Learned estimates of DFT results (not first-principles results)

[ML-r²SCAN] NdSbO4 (space group #216), at T = 300 K: κL (isotopically pure) = 5 W m⁻¹ K⁻¹
[ML-r²SCAN] Mg3TaPdF12 (space group #162), at T = 300 K: κL (isotopically pure) = 3.2 W m⁻¹ K⁻¹
[ML-r²SCAN] InTaS4 (space group #74), at T = 300 K: κL (isotopically pure) = 3.1 W m⁻¹ K⁻¹
[ML-r²SCAN] hexagonal GdInO3, at T = 300 K: κL (isotopically pure) = 12 W m⁻¹ K⁻¹
[ML-r2SCAN+U] In2Ni5F16 (space group P2/c), at 300 K: κL (isotopically pure) = 5 W m⁻¹ K⁻¹
[ML-r²SCAN] BaZnOSe (space group R3m), temperature: 300: r2SCAN-BTE orientationally averaged lattice thermal conductivity at 300 K in the isotopically pure limit = 4 W m⁻¹ K⁻¹
[ML-r²SCAN] Mn3Ge3SbC6N (space group #33), at T = 300 K: κL (isotopically pure) = 14 W m⁻¹ K⁻¹
[ML-r²SCAN] Hf2CoRhAs2 (space group Pm), temperature: 300: r2SCAN-BTE orientationally averaged lattice thermal conductivity at 300 K in the isotopically pure limit = 12 W m⁻¹ K⁻¹